Surrogate-model predictions

Calculations on cubic ScB12 (110) on a body-centered tetragonal In (110) substrate with ML-estimated r²SCAN+rVV10 yield an ideal work of separation (W_sep) of 2.07 J m⁻². With ML-estimated r²SCAN+rVV10, we obtain for I4/mmm Pt2Si(112) on P63/mmc PdTe(10-10) an ideal work of separation (W_sep) of 1.93 J m⁻². With ML-estimated r²SCAN+rVV10, we obtain for a Pb (111)/Sr-terminated SrHfO3 (010) stack (remark: this method failed a lab check: a work of adhesion's change between two substrates) a separation work of 0.57 J m⁻². With ML-estimated r²SCAN+rVV10, we obtain for Pm-3m LuMg(100) on Cmcm HfSi2(021) an ideal work of separation (W_sep) of 3.09 J m⁻². Calculations on cubic Ca (111) on a rhombohedral NaYS2 (0001) substrate with ML-estimated r²SCAN+rVV10 (remark: this method failed a lab check: work of separation) yield an ideal work of separation (W_sep) of 0.6 J m⁻². With ML-estimated r²SCAN+rVV10, we obtain for P6/mmm YSi2(11-20) on Pm-3m Ca3SnO(110) (remark: this method failed a lab check: work of separation) an ideal work of separation (W_sep) of 1.02 J m⁻². Calculations on tetragonal BaZrN2 (001) on a tetragonal InGaAs2 (001) [zincblende (100)] substrate with ML-estimated r²SCAN+rVV10 yield an ideal work of separation (W_sep) of 1.39 J m⁻². With ML-estimated r²SCAN+rVV10, we obtain for cubic VN (100) on a 413 MAX phase AlTi4N3 (0001) substrate an ideal work of separation (W_sep) of 4.19 J m⁻². With ML-estimated r²SCAN+rVV10, we obtain for monoclinic LaTaO4 (001) on a chalcopyrite CaGeN2 (110) substrate an ideal work of separation (W_sep) of 1.31 J m⁻². Calculations on D0a TaNi3 (100) on an orthorhombic RuB2 (110) substrate with ML-estimated r²SCAN+rVV10 yield an ideal work of separation (W_sep) of 4.66 J m⁻². Calculations on P63/mmc LiO(0001) on P-3m1 BaMg2P2(10-11) with ML-estimated r²SCAN+rVV10 yield an ideal work of separation (W_sep) of 0.98 J m⁻². With ML-estimated r²SCAN+rVV10, we obtain for B2 HoRh (110) on a fluorite CaF2 (110) substrate (remark: this method failed a lab check: work of separation) an ideal work of separation (W_sep) of 0.92 J m⁻². With ML-estimated r²SCAN+rVV10, we obtain for Pnma Pt3Ge2(001) on Pnma SrTa2O6(101) (remark: this method failed a lab check: work of separation) an ideal work of separation (W_sep) of 0.99 J m⁻². With ML-estimated r²SCAN+rVV10, we obtain for hexagonal NbN (10-10) on a tetragonal PtS (110) substrate (remark: this method failed a lab check: work of separation) an ideal work of separation (W_sep) of 1.34 J m⁻². Calculations on a Ca (111)/B-terminated ZrB2 (0001) stack with ML-estimated r²SCAN+rVV10 (remark: this method has passed no lab check, and failed one on pairs that react) yield a separation work of 3.89 J m⁻². Calculations on Ir(111) on B2O3(01−11) (trigonal boria structure) with ML-estimated r²SCAN+rVV10 (remark: this method failed a lab check: a work of adhesion's change between two substrates) yield a separation work of 0.48 J m⁻². With ML-estimated r²SCAN+rVV10, we obtain for I41/amd Sn(100) on P42/mnm ZnF2(101) (remark: this method failed a lab check: work of separation) an ideal work of separation (W_sep) of 0.48 J m⁻². Calculations on trigonal MgBe2N2 (0001) on a hexagonal MgTe (10-10) substrate with ML-estimated r²SCAN+rVV10 yield an ideal work of separation (W_sep) of 0.38 J m⁻². With ML-estimated r²SCAN+rVV10, we obtain for hexagonal Dy (0001) on a tetragonal KN3 (100) substrate (remark: this method failed a lab check: work of separation) an ideal work of separation (W_sep) of 1.24 J m⁻². With ML-estimated r²SCAN+rVV10, we obtain for CsCl-type NdCd (100) on a hexagonal ZnO (11-20) substrate (remark: this method failed a lab check: work of separation) an ideal work of separation (W_sep) of 3.37 J m⁻². With ML-estimated r²SCAN+rVV10, we obtain for tetragonal SrGa4 (103) on a TiSi2 (001) (Cmcm) substrate an ideal work of separation (W_sep) of 1.56 J m⁻². Calculations on fluorite-type PrH2 (110) on a rhombohedral LaAlO3 (10-14) substrate with ML-estimated r²SCAN+rVV10 (remark: this method failed a lab check: work of separation) yield an ideal work of separation (W_sep) of 1.68 J m⁻². With ML-estimated r²SCAN+rVV10, we obtain for orthorhombic FeAl6 (001) on a rhombohedral PdCoO2 (01-15) substrate an ideal work of separation (W_sep) of 3.93 J m⁻². With ML-estimated r²SCAN+rVV10, we obtain for rutile RuO2 (110) on a tetragonal CuMnAs (100) substrate an ideal work of separation (W_sep) of 2.62 J m⁻². With ML-estimated r²SCAN+rVV10, we obtain for rhombohedral PdCoO2 (01-12) on an orthorhombic CuTe (001) substrate an ideal work of separation (W_sep) of 0.55 J m⁻². With ML-estimated r²SCAN+rVV10, we obtain for orthorhombic ScGe2 (010) on a hexagonal Ta4AlC3 (0001) substrate an ideal work of separation (W_sep) of 4.41 J m⁻². With ML-estimated r²SCAN+rVV10, we obtain for cubic LuMg (110) on a ferroelectric orthorhombic ZrO2 (210) substrate (remark: this method failed a lab check: work of separation) an ideal work of separation (W_sep) of 2.09 J m⁻². With ML-estimated r²SCAN+rVV10, we obtain for Cmcm Nb2B3(111) on Fm-3m Au(110) an ideal work of separation (W_sep) of 2.99 J m⁻². With ML-estimated r²SCAN+rVV10, we obtain for Sr(111) on PtSi(210) (MnP structure) (remark: this method has passed no lab check, and failed one on pairs that react) a separation work of 2.27 J m⁻². With ML-estimated r²SCAN+rVV10, we obtain for CuAu(101) on YF3(111) (β-YF3 structure) (remark: this method failed a lab check: a work of adhesion's change between two substrates) a separation work of 0.51 J m⁻². Calculations on Pm-3m TmTl(110) on Fd-3m LiZn(110) with ML-estimated r²SCAN+rVV10 yield an ideal work of separation (W_sep) of 1.72 J m⁻². Calculations on Im-3m Na(110) on P6/mmm BaAg5(0001) with ML-estimated r²SCAN+rVV10 yield an ideal work of separation (W_sep) of 1.14 J m⁻².